Values estimated by a neural network for possibly hypothetical materials (not simulated directly)

| formula | space group | theory | estimated band gap E$_g$ [eV] |
|---|---|---|---|
| TiNiPd | C2/m | ML-r2SCAN | 0.00 |